Rough figures, taken from calculations and perturbed at random

## monoclinic HfO2, In substituting for Hf next to an interstitial Cu atom
approximate HSE06 results
thermodynamic +2/+1 level above the valence band: 0.77 eV

## hexagonal La2O3 (P-3m1), first-neighbour pair formed by substitutional N on the O site and a single Si atom replacing La
approximate HSE06 results
ε(+3/+2) referenced to the valence band edge: 1.65 eV

## theta-Al2O3, N at an O site paired with a vacant Al site
approximate HSE06 results
remark: N_O–v_Al can rearrange into a lower defect
E(+1/0) − E_VBM: 2.33 eV

## wurtzite GaN, C on Ga's site next to Ge on Ga's site
approximate HSE06 results
transition level for +2/+1 relative to the VBM: 3.16 eV